Estimates, from a fitted model

ML-estimated band gap [eV]
MoSe1.83S0.17 1.54
Pb4SCl6 3.13
SrH2O2 6.17
La0.97Eu0.03H3O3 5.53
Al0.05B0.95N (space group F-43m) 5.96
NaNbSe3 1.01
AgGa0.51In0.49Se2 1.52
Be0.5Zn0.5O 5.19
K0.75Rb0.25CdCO3F 5.18
GeS0.3Se0.7 1.30
Ho0.98Dy0.02Ni0.92Sb 0.14
FeBa2Se3 1.17
SnNdRbSe4 1.96
monoclinic P2Te3 (space group C2/m, #12) 0.98
CoN0.3B0.7O3 2.64
hexagonal Zn0.3Cd0.7Te (space group P6_3mc, #186) 1.74
Cs2MgGe2.7Si0.3Se8 2.18
Nd4Te3N2 1.31
NaFeSe2O6 2.57
LuAl2.4B4Ga0.6O12 7.03
Mn2Y3CaSb2As3 0.46
PbAsS3 1.86
GeMo2O6 1.05
EuK2GeS4 2.44
In2FeSe3.4O0.6 1.25
Cu2Eu2MnS10As2 1.25
Ta2BS6 1.09
PbS0.8Se0.2 0.36
Ru3MgSc2Ta3S16 0.79
K1.5Ag0.5Zn3O4 2.72
Y0.1Al0.9N 5.06
Ga5SiSn4Se12 1.78